A fitted model's guesses for materials that may not exist (not calculations):

Task: estimate the ML-r2SCAN meta-GGA result for La2PdLiGe2 (P-6m2).
Answer: width of the hyperbolic region 0.000 eV

Task: estimate the ML-r2SCAN meta-GGA result for La2Y2As2N (I4/mmm).
Answer: width of the hyperbolic region 0.000 eV

Q: What does ML-r2SCAN meta-GGA give for Fe9Ni8Ge6Au (P212121)?
A: The width of the hyperbolic region is 0.000 eV.

Task: estimate the ML-r2SCAN meta-GGA result for Mn6GaC (P-1).
Answer: width of the hyperbolic region 0.000 eV

Task: estimate the ML-r2SCAN meta-GGA result for Sr2IrCu (Amm2).
Answer: width of the hyperbolic region 0.000 eV

Q: What does ML-r2SCAN meta-GGA give for Hf2W3Zn (P4mm)?
A: The width of the hyperbolic region is 0.000 eV.

Task: estimate the ML-r2SCAN meta-GGA result for Al3Mn (P4/mmm).
Answer: width of the hyperbolic region 0.000 eV

Q: What does ML-r2SCAN meta-GGA give for Cu3Te8W6Se4 (Pmm2)?
A: The width of the hyperbolic region is 0.023 eV.

Q: What does ML-r2SCAN meta-GGA give for ZrAuGe (Imm2)?
A: The width of the hyperbolic region is 0.000 eV.

Task: estimate the ML-r2SCAN meta-GGA result for Sr8La3Sc6Ni (Pnnm).
Answer: width of the hyperbolic region 0.000 eV

Q: What does ML-r2SCAN meta-GGA give for La2NiSi (Pmmn)?
A: The width of the hyperbolic region is 0.000 eV.

Q: What does ML-r2SCAN meta-GGA give for VRu3 (C2/m)?
A: The width of the hyperbolic region is 0.000 eV.

Task: estimate the ML-r2SCAN meta-GGA result for MgInGa14 (Amm2).
Answer: width of the hyperbolic region 0.000 eV

Task: estimate the ML-r2SCAN meta-GGA result for Zr5W3 (P2/m).
Answer: width of the hyperbolic region 0.000 eV

Q: What does ML-r2SCAN meta-GGA give for Sc3Ta3GeSi2 (R-3m)?
A: The width of the hyperbolic region is 0.000 eV.

Task: estimate the ML-r2SCAN meta-GGA result for Ag2Mg (P63/mmc).
Answer: width of the hyperbolic region 0.000 eV

Q: What does ML-r2SCAN meta-GGA give for Lu2Ni2Zn (Immm)?
A: The width of the hyperbolic region is 0.000 eV.

Task: estimate the ML-r2SCAN meta-GGA result for La2Tb17 (R-3m).
Answer: width of the hyperbolic region 0.000 eV

Task: estimate the ML-r2SCAN meta-GGA result for PdAgCuAl (Pmmm).
Answer: width of the hyperbolic region 0.000 eV

Task: estimate the ML-r2SCAN meta-GGA result for TaPt5Zn4 (P4/mmm).
Answer: width of the hyperbolic region 0.000 eV

Task: estimate the ML-r2SCAN meta-GGA result for SrCuPdBi (R3m).
Answer: width of the hyperbolic region 0.171 eV

Q: What does ML-r2SCAN+rVV10 give for La4Sb3 (R-3m)?
A: The width of the hyperbolic region is 0.000 eV.

Task: estimate the ML-r2SCAN meta-GGA result for AlPt2Cu (P4/mmm).
Answer: width of the hyperbolic region 0.000 eV

Q: What does ML-r2SCAN+rVV10 give for Y5CF5 (C2/m)?
A: The width of the hyperbolic region is 0.305 eV.